Estimates, from a fitted model

For each compound: ML-estimated electrical resistivity [microhm-centimetres]; ML-estimated melting point [K]; ML-estimated enthalpy of formation from the elements [eV atom⁻¹]
PSiCo = 102 1500 -0.51
Co0.75Ni0.5Ge = 45.1 1200 -0.26
CaCr2As2 = 51 1500 -0.60
ErMgPd = 49.5 1300 -0.69
As0.2Sb0.8 = 80 790 -0.03
BaRu2Pt2 = 72 1800 -0.29
Ca5FeSi3 = 155 1500 -0.49
PtB2N = 62 1500 -0.39